The numbers that follow are not calculations or measurements: all are machine-learned estimates of what the specified method would give. Some random noise has been added.

When substitutional Mg where WN meets Si(110) (remark: an idealized interface) is treated with surrogate r2SCAN, the segregation energy (negative when the best interface site is more stable than a site inside the semiconductor) is -3.50 eV.
Here the full dissociation energy (cost of separating the cluster into a vacancy and individual dopants, all neutral) for the Sn3TeV complex in silicon is given by surrogate HSE06 as 5.1 eV.
Within surrogate HSE06, the binding energy (separated minus paired, all defects neutral) for Ga2O3 (C2/m) containing P occupying one Ga site and a single Se atom replacing O as nearest neighbours comes to -1.05 eV.
Turning to Zn(0001) bonded to rock salt-type LiCl(001) with 6.6 atoms/nm² of F in between (remark: not checked against measurements), the surrogate r2SCAN impurity-modified work of separation amounts to 0.24 J/m².
Within surrogate HSE06, the complex binding energy (sum of the two neutral formation energies minus that of the neutral pair) for Br at a site normally held by P immediately neighbouring interstitial B in zinc-blende GaP comes to 0.9 eV.
What does surrogate HSE06 give for the pair binding energy (energy of the isolated neutral defects minus that of the neutral pair) of the nearest-neighbour configuration of one C atom in place of a host Ge atom and one Bi atom in place of a host O atom in rutile GeO2? 2.86 eV.
For reference, the surrogate r2SCAN+rVV10 relaxed separation work (lower of the values for leaving the impurity on the film or on the substrate) for the W(110)/B-ended Mo2B(001) (CuAl2 structure) stack with 4.9 atoms of O per square nanometre between the layers (remark: this method has passed no lab check, and failed one on pairs that react) is 3.00 J/m2.
As for the Mg(0001)/LaB6(111) (calcium hexaboride structure) junction incorporating 1.15 ML of F (remark: this method has passed no lab check, and failed one on pairs that react), the relaxed work of separation with surrogate r2SCAN+rVV10 comes out at about 0.72 J/m2.
In surrogate r2SCAN, the segregation energy (negative when the best interface site is more stable than a site inside the semiconductor) associated with the Mo_i defect located at the SiGe(001)/OsO2 (relaxed from COD 9007542) boundary (remark: an idealized interface) is -1.48 eV.
For Sb on the Si sublattice at the interface of amorphous Al2O3 on Si3Ge(001) (remark: an idealized interface; a learned potential made the glass), the dopant segregation energy at the surrogate r2SCAN level of theory is -0.7 eV.
In surrogate HSE06, the defect-pair binding energy associated with a defect pair in germanium with interstitial Ru next to substitutional Li (remark: all defects neutral) is about 2.1 eV.
With the surrogate r2SCAN functional, the segregation energy per dopant atom for In on a host lattice site at the interface of SiGe(001) with an overlayer of amorphous Ti0.8Si0.2O2 (remark: an idealized interface; a learned potential made the glass) works out to -0.2 eV.
The value we adopt for the surrogate r2SCAN+rVV10 relaxed work of separation of a film of NiAl(110) on anti-CdI2-type Ta2C(01-11) with N at 0.67 monolayer coverage at the interface (remark: this method has passed no lab check, and failed one on pairs that react) is 2.1 J/m².
Checked the surrogate HSE06 pair binding energy (energy of the isolated neutral defects minus that of the neutral pair) for the 1NN complex of Cu occupying one Si site with an interstitial vanadium atom in Si and got about 2.5 eV.
Note on the 1NN complex of one Cr atom in place of a host W atom with P occupying one Se site in monolayer WSe2: pair binding energy (energy of the isolated neutral defects minus that of the neutral pair) with surrogate HSE06 is 0.8 eV.
For the Sb-on-O substitution next to the Te_O substitutional defect in bixbyite In2O3, the surrogate HSE06 pair binding energy (energy of the isolated neutral defects minus that of the neutral pair) is 0.4 eV.
The complex binding energy (sum of the two neutral formation energies minus that of the neutral pair) that surrogate HSE06 assigns to a complex of interstitial Ag and La substituting for Mo at nearest-neighbour separation in MoS2 (P63/mmc) is about 1.8 eV.
